Estimates for ideal, clean interfaces

Formula, Method, Remark, Result
NiAl(110) on W2C(111) (ζ-Fe2N structure), surrogate r²SCAN+rVV10, "this method has passed no lab check, and failed one on pairs that react", work of interfacial separation per unit area 3.09 J m⁻²
Fm-3m Ag(100) on Pnnm FeP2(101), surrogate r²SCAN+rVV10, this method failed a lab check: work of separation, interface separation energy 2.07 J m⁻²
HfH₂(112)/NaI(100) stack, surrogate r²SCAN+rVV10, this method failed a lab check: work of separation, interface separation energy 0.53 J m⁻²
NiSb(10-11)/LaCuO₂(01-12) stack, surrogate r²SCAN+rVV10, this method failed a lab check: work of separation, interface separation energy 1.44 J m⁻²
Ta₂GaC(0001)/ZrRu(110) stack, surrogate r²SCAN+rVV10, -, interface separation energy 5.06 J m⁻²
NaCl(100)/RbLaS₂(10-14) stack, surrogate r²SCAN+rVV10, -, interface separation energy 0.34 J m⁻²
RbHoSe₂(10-14)/SnF₃(110) stack, surrogate r²SCAN+rVV10, -, interface separation energy 0.53 J m⁻²
1T'-MoTe₂(001)/PaN(111) stack, surrogate r²SCAN+rVV10, -, interface separation energy 2.21 J m⁻²
TmTl(100)/Pd₃B(001) stack, surrogate r²SCAN+rVV10, -, interface separation energy 3.58 J m⁻²
Pm-3n Nb3Sn(110) on Fm-3m NaBr(110), surrogate r²SCAN+rVV10, this method failed a lab check: work of separation, interface separation energy 0.74 J m⁻²
Pmmn Cu3Al(100) on Pnma BaBr2(101), surrogate r²SCAN+rVV10, this method failed a lab check: work of separation, interface separation energy 0.36 J m⁻²
Sr(001) bonded to SnO₂(101) (rutile structure), surrogate r²SCAN+rVV10, this method failed a lab check: a work of adhesion's change between two substrates, work of interfacial separation per unit area 2.96 J m⁻²
ZrNi₃(10-10)/CaNb₂O₆(010) stack, surrogate r²SCAN+rVV10, this method failed a lab check: work of separation, interface separation energy 1.62 J m⁻²
PtTe(0001)/TaN(10-11) [P-62m] stack, surrogate r²SCAN+rVV10, -, interface separation energy 1.12 J m⁻²
CoGe(001)/SnF₃(110) stack, surrogate r²SCAN+rVV10, this method failed a lab check: work of separation, interface separation energy 1.27 J m⁻²
Mg₂Si(110)/Li₃Sb(110) stack, surrogate r²SCAN+rVV10, -, interface separation energy 1.55 J m⁻²